Estimates, from a fitted model

Each compound, then its ML-estimated lattice thermal conductivity [W/(m K)]
Si3Os | 10.7
K3GaSb2 | 0.61
TmAsSe | 4.14
CaBe2Sb2 | 7.5
Ca3Si2As3.97Ba0.03 | 2.44
Ba0.92Fe3.96Mn0.04Sb12.04 | 1.89
CaAsCu0.3Au0.7 | 1.46
Cs2SeS6Pt3 | 3.24